## (10-1)-oriented beta-Na$_2$CuP$_2$O$_7$ surface, from the bulk band edges
ML-HSE06 results
ionization energy: 7.6 eV

## tetragonal V$_2$RhPd in P4/mmm
ML-r2SCAN results
predicted E$_g$: 0.0 eV

## amorphous In48Zn30Ga14Sn8 oxide
ML-r2SCAN results
remark: a learned potential made the glass
static dielectric constant: 15

## amorphous 70.4SiO$_2$-27.6SrO-2Sc$_2$O$_3$ (mol%)
ML-r2SCAN results
remark: a learned potential made the glass
formation energy: -3.1 eV atom⁻¹

## amorphous Si86N14 oxynitride with 50% N
ML-r2SCAN+rVV10 results
remark: a learned potential made the glass
mass density ρ$_m$: 2.9 g/cm3

## trigonal Ti$_6$Zn$_2$Ga$_7$Ir in P3m1
ML-r2SCAN results
plasma energy: 1.9 eV

## Al0.5Ga0.5As0.25Sb0.75/AlSb on InAs(001)
ML-HSE06 with spin–orbit coupling results
remark: this method failed a lab check
conduction band offset E$_c$(AlSb) − E$_c$(Al$_{0.5}$Ga$_{0.5}$As$_{0.25}$Sb$_{0.75}$): 0.2 eV

## orthorhombic Ni$_5$Pd$_4$ in Immm
ML-r2SCAN results
formation energy: 0.1 eV atom⁻¹

## triclinic C$_{12}$H$_{17}$ClO$_3$Re in P-1
ML-r2SCAN+rVV10 results
electron effective mass: 18 mₑ

## Sc2MnGa5 in I4/mmm
ML-r2SCAN results
predicted E$_g$: 0.0 eV

## junction between LaInO$_3$ and BiGaO$_3$, strained to BaSn$_{0.5}$Ti$_{0.5}$O$_3$ (001)
an ML model of a dielectric-dependent hybrid with spin–orbit coupling results
remark: this method failed a lab check
valence band offset E$_v$(LaInO$_3$) − E$_v$(BiGaO$_3$): -0.7 eV

## Ta2AuAl in I4/mmm, (101) surface
ML-r2SCAN results
electron work function: 4.3 eV

## hexagonal Al$_5$C$_3$N(0001) on cubic La$_2$O$_3$(110)
ML-r2SCAN+rVV10 results
remark: this method failed a lab check
work of separation (WoS): 1.0 J/m²

## tetragonal ZnGa$_2$Se$_4$ in I-4
ML-r2SCAN results
r2SCAN-BTE orientationally averaged lattice thermal conductivity at 300 K in the isotopically pure limit: 9 W/m-K

## cubic PtSbP in P2$_1$3
ML-r2SCAN results
ε$_{inf}$: 24

## orthorhombic LiNH$_2$ in P2$_1$2$_1$2
ML-G0W0 with spin-orbit coupling results
predicted E$_g$: 6.3 eV

## triclinic Al$_2$HfS$_5$ in P-1
ML-r2SCAN+rVV10 results
remark: without LO-TO splitting
top zone-centre optical mode: 465 cm-1

## film of cubic SnTe(111) on orthorhombic CdP$_2$(110)
ML-r2SCAN+rVV10 with HSE06 band edges results
valence band offset E$_v$(SnTe) − E$_v$(CdP$_2$): 0.9 eV

## junction between Ag$_{0.5}$K$_{0.5}$NbO$_3$ and NaSb$_{0.25}$Nb$_{0.75}$O$_3$, strained to SrTiO$_3$ (001)
an ML model of a dielectric-dependent hybrid with spin–orbit coupling results
remark: this method failed a lab check
valence band offset E$_v$(K$_{0.5}$Ag$_{0.5}$NbO$_3$) − E$_v$(NaNb$_{0.75}$Sb$_{0.25}$O$_3$): 0.8 eV

## tetragonal LuScAs$_2$ in P4/mmm
ML-r2SCAN results
formation energy: -1.6 eV atom⁻¹

## SrTiO3/Ba0.5Pb0.5SnO3, strained to BiAl0.5Lu0.5O3 (001)
an ML model of a dielectric-dependent hybrid with spin–orbit coupling results
remark: this method failed a lab check
conduction band offset E$_c$(Ba$_{0.5}$Pb$_{0.5}$SnO$_3$) − E$_c$(SrTiO$_3$): -0.4 eV

## BaSrCu4Te4 in P21/m
ML-r2SCAN results
predicted E$_g$: 0.8 eV

## monoclinic Ac$_8$Cr$_{10}$Ge$_2$Au$_2$N$_{11}$ in C2/m
ML-r2SCAN results
predicted E$_g$: 0.0 eV

## Ag(110) contact to GeS monolayer
ML-r2SCAN+rVV10 results
W$_{ad}$ (unrelaxed): 0.9 J/m²

## two-layer VI$_2$
ML-r2SCAN+rVV10 results
remark: this method failed a lab check
reversible work of separation per unit interface area: 0.21 J/m²

## (011)-oriented orthorhombic LiY$_2$Te$_4$ surface in Imma
ML-RPBE results
OH adsorption energy (RPBE): -0.2 eV

## amorphous SiO2/HfO2 with an oxide layer of 75% B and 25% Ag
ML-r2SCAN results
remark: a learned potential made the glass; this method failed a lab check; the HfO2 is largely crystalline
ΔV$_T$: -0.62 V

## Rh alloyed with F (T = 700 K)
ML-r2SCAN results
intergranular segregation free energy: -1.4 eV

## Y2Ge2O7 in Fd-3m, substitutional Mn impurity at the Y site
ML-HSE06 results
remark: further charges may be stable
acceptor ionization energy (0/-): 2.4 eV

## (100)-oriented cubic Cs$_2$Te surface in Fm-3m, from the bulk band edges
ML-r2SCAN results
ionization energy: 3.0 eV

## amorphous 71MgO-18.7Al$_2$O$_3$-10.3Ta$_2$O$_5$ (mol%)
ML-r2SCAN results
remark: a learned potential made the glass
formation energy: -3.0 eV atom⁻¹

## monoclinic Cu$_2$Pb$_3$Cl$_8$ in C2/m
ML-r2SCAN+rVV10 results
bulk elastic modulus: 25 GPa